Estimates for ideal, clean interfaces

Formula & Theory & Ideal work of separation (W$_{sep}$) [J m⁻²] \\
\hline
cubic ZrN(100) on top of antiperovskite Ti$_3$InN(100) & ML-predicted r2SCAN+rVV10 & 2.4 \\